{"compound": "BaTiAs2O8", "space_group": "Cm", "method": "ML-r2SCAN+rVV10", "modulus of rigidity [GPa]": 39.8}
{"compound": "cobalt (0001)–barium tungstate (001) interface", "method": "ML-r2SCAN+rVV10", "remark": "this method failed a lab check", "ideal work of separation [J m-2]": 0.73}
{"compound": "Pd(001) on V2O5(001) (shcherbinaite structure)", "method": "ML-r2SCAN+rVV10 with HSE06 band edges", "n-type Schottky barrier height [eV]": 0.54}
{"compound": "CaLa2Ge15Te12S6", "space_group": "C2/m", "method": "ML-r2SCAN+rVV10", "modulus of rigidity [GPa]": 24.4}
{"compound": "AuK4ICl2", "space_group": "P1", "method": "ML-r2SCAN+rVV10", "estimated band gap E_g [eV]": 3.45}
{"compound": "MnAg2BaBr6", "space_group": "R-3", "method": "ML-r2SCAN+U+rVV10", "enthalpy of formation [eV per atom]": -1.26}
{"compound": "ErAlFeSi2Tc", "space_group": "Cm", "method": "ML-r2SCAN", "modulus of rigidity [GPa]": 84}
{"compound": "Y5CS5", "space_group": "C2/m", "method": "ML-r2SCAN", "enthalpy of formation [eV per atom]": -2.10}
{"compound": "glassy W5Se60Te35", "method": "ML-r2SCAN with HSE06's shift", "remark": "a learned potential made the glass; this method failed a lab check", "estimated band gap energy by the Tauc method [eV]": 0.84}
{"compound": "HfIr3–zinc telluride (001) interface", "method": "ML-r2SCAN", "interfacial energy [J m-2]": 1.02}
{"compound": "LiAgAlBS4", "space_group": "Pnma", "method": "ML-r2SCAN", "estimated band gap E_g [eV]": 3.12}
{"compound": "glassy Si0.79Al0.17Zr0.04O0.766N0.766", "method": "ML-r2SCAN+rVV10", "remark": "a learned potential made the glass", "gravimetric density [g/cc]": 2.95}
{"compound": "glassy 62Ga2O3-18.2ZnO-16.5SnO2-3.3In2O3 (mol%)", "method": "ML-r2SCAN+rVV10", "remark": "a learned potential made the glass", "Young's modulus [GPa]": 118}
{"compound": "amorphous Si71Al22Ti7 oxide", "method": "ML-r2SCAN+rVV10", "remark": "a learned potential made the glass", "gravimetric density [g/cc]": 2.41}
{"compound": "CaSi2S5", "space_group": "C2/m", "method": "ML-r2SCAN and r2SCAN+rVV10", "static dielectric constant": 8.1}
{"compound": "glassy Si12Sb7Se81", "method": "ML-r2SCAN with HSE06's shift", "remark": "a learned potential made the glass; this method failed a lab check", "estimated band gap energy by the Tauc method [eV]": 1.52}
{"compound": "glassy Si0.67Al0.18Ta0.15O1.142N0.562", "method": "ML-HSE06", "remark": "a learned potential made the glass", "estimated band gap (tail states included) [eV]": 3.61}
{"compound": "U2Sn3Si5", "space_group": "Fmmm", "method": "ML-r2SCAN", "enthalpy of formation [eV per atom]": -0.14}
{"compound": "Ga7Pt4", "space_group": "P-43m", "system": "(310)-oriented surface", "method": "ML-r2SCAN", "work function Φ [eV]": 4.47}
{"compound": "VLaGe3", "space_group": "P6_3/mmc", "system": "(20-21)-oriented surface", "method": "ML-r2SCAN", "surface formation energy [J m-2]": 1.20}
{"compound": "amorphous As61Ta28Y11 oxynitride with 29% N", "method": "ML-r2SCAN", "remark": "a learned potential made the glass", "energy of formation (E_form) [eV per atom]": -1.91}
{"compound": "glassy 76.8SrO-13B2O3-10.2ZrO2 (mol%)", "method": "ML-r2SCAN", "remark": "a learned potential made the glass", "ε_s": 12.5}
{"compound": "CaV2O6", "space_group": "Pa-3", "method": "ML-HSE06", "ε_inf": 3.17}
{"compound": "Sc3Pd2Au3", "space_group": "P-62m", "method": "ML-r2SCAN", "modulus of rigidity [GPa]": 42.4}
{"compound": "VSi2", "space_group": "P6_222", "system": "silicon vacancy hopping, path: the easiest", "method": "ML-r2SCAN on a learned potential's paths", "diffusion barrier [eV]": 0.48}
{"compound": "ZrNi2Rh", "space_group": "P4/mmm", "method": "ML-r2SCAN", "modulus of rigidity [GPa]": 93}
{"compound": "glassy 65.3Ta2O5-34.7ZrO2 (mol%)", "method": "ML-r2SCAN with HSE06's shift", "remark": "a learned potential made the glass; this method failed a lab check", "estimated band gap energy by the Tauc method [eV]": 4.70}
{"compound": "P6_3/mmc Zr2InN (0001)/Fm-3m titanium nitride (100) interface", "method": "ML-r2SCAN+rVV10", "remark": "this method failed a lab check", "ideal work of separation [J m-2]": 2.81}
{"compound": "CrVSr2Br3Cl3", "space_group": "Pnma", "system": "T = 300 K", "method": "ML-r2SCAN+U", "phonon thermal conductivity of the isotopically pure crystal [W m-1 K-1]": 0.84}
{"compound": "MgLaCsTe3", "space_group": "Cmcm", "system": "T = 300 K", "method": "ML-r2SCAN+rVV10", "phonon thermal conductivity of the isotopically pure crystal [W m-1 K-1]": 0.87}
{"compound": "Ga4AsP3", "space_group": "P-43m", "system": "calcium at the phosphorus position, Δμ at the growth limit of lowest defect ΔH_f", "method": "ML-r2SCAN with HSE06 band edges", "remark": "further charges may be stable", "formation energy (E_F = E_g/2) [eV]": 3.15}
{"compound": "lead (001)–zirconium monosilicide (111) interface", "method": "ML-r2SCAN+rVV10", "remark": "this method failed a lab check", "ideal work of separation [J m-2]": 1.30}